ML-DFT-r2SCAN predicts that La2 O6 P2 (space group No. 14) (at 300 K) has a Λ_median of heat-carrying phonons of 34.1 nm.
ML-DFT-r2SCAN gives La3Sc3In6N2 (space group Cm) an imaginary relative permittivity (2nk) at 633 nm of 21.6.
ML-r2SCAN+U predicts that Ni3Mn3V4O16 (space group C2221) has an energy of the lowest non-ferromagnetic order relative to the ferromagnetic state of -9 meV per magnetic atom.
ML-DFT-r2SCAN predicts that P3 S4 Ti8 (space group No. 11) has a position of the reflectivity dip of 425 nm.
ML-r2SCAN shifted to the HSE06 gap gives B6 Ca1 Hf1 O18 Sr6 (space group No. 148) a birefringence (λ = 589 nm) of 0.0156.
ML-r2SCAN+U shifted to the HSE06 gap gives Cr1 O6 Ta1 Ti1 (space group No. 102) an ordinary index no at 589 nm (E ⊥ c) of 2.32.
ML-r2SCAN with spin–orbit coupling gives As2 Ca4 Se1 (space group No. 227) a spin-orbit-induced spin splitting in the valence band of 0.00 meV.
ML-DFT-r2SCAN gives PdLi2Se4 (space group C2/m) an absorptive part of the interband relative permittivity at 2 eV of 10.9.
ML-r2SCAN+rVV10 gives C8H6N2O4 (space group No. 20) an elastic stiffness constant C12 of 11 GPa.
ML-DFT-r2SCAN predicts that Ga3 O10 Ru1 Ta1 Zr1 (space group No. 123) (at 300 K) has a percent 4-phonon contribution to τ⁻¹ of heat-carrying phonons of 8.2.
ML-DFT-r2SCAN gives Ga1 In2 Mg6 (space group No. 189) a reflectance at 550 nm of 78.8 %.
ML-DFT-r2SCAN predicts that Au3 Mg2 Ni2 Rh2 Zn12 (space group No. 24) has an absorptive part of the interband relative permittivity at 1.5 eV of 23.7.